Properties predicted by machine learning for real and hypothetical materials (not first-principles results).

- Ca$_2$Al$_2$Ni$_3$Pt$_9$ (Fm$\bar{3}$m): ML-r2SCAN ρ$_{0λ}$ product 20.2 ×10⁻¹⁶ Ω m²
- Fe5PdCo6 (Cmmm): ML-r2SCAN ρ$_{0λ}$ product 10.8 ×10⁻¹⁶ Ω m²
- Y$_4$PTe$_2$Se (P2/m): ML-r2SCAN ρ$_{0λ}$ product 25.7 ×10⁻¹⁶ Ω m²
- Li$_3$Ni$_3$Te$_8$ (R$\bar{3}$m): ML-r2SCAN ρ$_{0λ}$ product 26.6 ×10⁻¹⁶ Ω m²
- BaPt4Sn6 (I-42m): ML-r2SCAN ρ$_{0λ}$ product 24.6 ×10⁻¹⁶ Ω m²
- Sr2Y3Co4FeO15 (R3m): ML-r2SCAN+U ρ$_{0λ}$ product 76 ×10⁻¹⁶ Ω m²
- V$_6$MnZn (Pm$\bar{3}$): ML-r2SCAN ρ$_{0λ}$ product 16.3 ×10⁻¹⁶ Ω m²
- Sr$_4$Co$_3$Ge$_{12}$Rh (P1): ML-r2SCAN ρ$_{0λ}$ product 29.4 ×10⁻¹⁶ Ω m²
- Ca$_2$Pd$_2$Ga (Fdd2): ML-r2SCAN ρ$_{0λ}$ product 27.1 ×10⁻¹⁶ Ω m²
- VNbC (P3m1): ML-r2SCAN ρ$_{0λ}$ product 23.8 ×10⁻¹⁶ Ω m²
- Er$_5$Fe$_2$Cu (I4/mcm): ML-r2SCAN ρ$_{0λ}$ product 30.7 ×10⁻¹⁶ Ω m²
- BiInSe$_2$ (C2/m): ML-r2SCAN+rVV10 ρ$_{0λ}$ product 500 ×10⁻¹⁶ Ω m²
- La2InSi2 (Immm): ML-r2SCAN ρ$_{0λ}$ product 21.2 ×10⁻¹⁶ Ω m²
- Pt2GaSi (Pmmn): ML-r2SCAN ρ$_{0λ}$ product 10.8 ×10⁻¹⁶ Ω m²
- ZrPd$_6$Pt$_2$ (C2/m): ML-r2SCAN ρ$_{0λ}$ product 12.4 ×10⁻¹⁶ Ω m²
- Tl$_6$AsSe$_3$ (P2$_1$/m): ML-r2SCAN ρ$_{0λ}$ product 87 ×10⁻¹⁶ Ω m²
- La5MgZn3 (Cm): ML-r2SCAN ρ$_{0λ}$ product 27.9 ×10⁻¹⁶ Ω m²
- Zn$_8$Cr$_7$Cu$_4$Pt$_{16}$ (Amm2): ML-r2SCAN ρ$_{0λ}$ product 25.1 ×10⁻¹⁶ Ω m²
- LaSc2Mg3 (P4/mmm): ML-r2SCAN ρ$_{0λ}$ product 18.9 ×10⁻¹⁶ Ω m²
- Ba$_3$YSc$_2$Mn$_3$Rh$_3$O$_{21}$ (Cmmm): ML-r2SCAN+U ρ$_{0λ}$ product 72 ×10⁻¹⁶ Ω m²
- Zr$_{11}$Nb$_8$Co$_6$Sn$_2$C$_7$ (P$\bar{6}$m2): ML-r2SCAN ρ$_{0λ}$ product 35.7 ×10⁻¹⁶ Ω m²
- Zr$_2$Sc$_2$CBi$_2$ (I4/mmm): ML-r2SCAN+rVV10 ρ$_{0λ}$ product 22.1 ×10⁻¹⁶ Ω m²
- Ti$_{20}$Ga$_5$FeC$_6$ (Pmmn): ML-r2SCAN ρ$_{0λ}$ product 29.8 ×10⁻¹⁶ Ω m²
- ZrRhPdAl (F$\bar{4}$3m): ML-r2SCAN ρ$_{0λ}$ product 10.9 ×10⁻¹⁶ Ω m²